Rough figures, taken from calculations and perturbed at random.

With exchange and correlation described by approximate r2SCAN meta-GGA, the (3−/−) transition level above the valence band for the (N_Ge–B_Ge) defect complex in diamond-cubic germanium (Fd3̄m) is 0.95 eV.
Method: approximate r2SCAN with HSE06 band edges; property: Schottky barrier Φn; structure: Au₅Sn/α-Ga₂O₃(0001) (remark: this method failed its lab check); value: 2.00 eV.
The approximate r2SCAN meta-GGA prediction for the highest transition-state energy among solute hops of vacancy-mediated Fe diffusion on the Al sublattice in alumina (C2/m, θ-phase, q = -3, unpaired electrons: 5) is 2.04 eV.
With exchange and correlation described by approximate r2SCAN meta-GGA, the unrelaxed work of adhesion for crystalline palladium in contact with a-Al₂O₃, interfacial oxygen 7 nm⁻² (remark: a learned potential made the glass) is 2.1 J/m².
The approximate r2SCAN (VASP, unrelaxed) segregation energy relative to the bulk for As_Si at the a-Ti₀.₅₀Si₀.₅₀/Si interface (wide sample 1, layer 2, site 7, nearest neighbors: 2 Ti, 4 Si) is -0.52 eV.
For the (Si_Al–Ge_Al) defect complex in α-alumina, the metastable (2−/−) double acceptor level below the conduction band expected from approximate HSE06 hybrid DFT is 1.86 eV.
Our approximate HSE06 hybrid DFT estimate of the metastable (2−/−) double acceptor level above the valence band for the (Mg_In–Mg_In) defect complex in cubic indium oxide is 1.06 eV.
